| Formula | Space group | Case | Method | Remark | Result |
|---|---|---|---|---|---|
| RuTa3 | Pmmn | (0 0 1)-oriented surface | ML-r²SCAN | - | vacuum work function 4.6 eV |
| AgZr3Te6 | P-3m1 | - | ML-optB86b-vdW | - | predicted E_g 0.0 eV |
| Rb5NpO6 | C2/m | (1 0 0)-oriented surface | ML-r²SCAN | - | ionization potential 2.8 eV |
| Al4ZrO8 | C2/m | - | ML-r²SCAN | - | high-frequency dielectric constant ε_∞ (r2SCAN) 3.2 |
| amorphous Zr82Ga18 oxide | - | - | ML-r2SCAN+rVV10 | a learned potential made the glass | elastic modulus 136 GPa |
| CuAg4Ga2 | Cmmm | (1 0 0)-oriented surface | ML-r²SCAN | - | vacuum work function 4.4 eV |
| non-crystalline Si0.81Ba0.19O1.81 | - | - | ML-r²SCAN | a learned potential made the glass | ΔE_form -3.0 eV per atom |
| MgHg3Se4 | P-43m | (1 0 0)-oriented surface, from the bulk band edges | ML-HSE06 | - | ionization potential 5.9 eV |
| non-crystalline La0.49Nb0.3Ti0.21O1.905 | - | - | ML-r2SCAN with HSE06's shift | a learned potential made the glass; this method failed a lab check | predicted band gap energy by the Tauc method 4.6 eV |
| YbAg2P2 | I4/mmm | Yb migration by the vacancy mechanism, path: the easiest | ML-r2SCAN on a learned potential's paths | - | activation energy for migration 2.6 eV |
| interface between amorphous Si0.7Lu0.3O1.85 and GaN | - | - | ML-r2SCAN with hybrid band edges | a learned potential made the glass; this method failed a lab check | band offset CBM(insulator) − CBM(semiconductor) 3.3 eV |
| HfB12(100) covered by BaHCl(001) | - | - | ML-r2SCAN+rVV10 | this method failed a lab check | work of separation 0.6 J m-2 |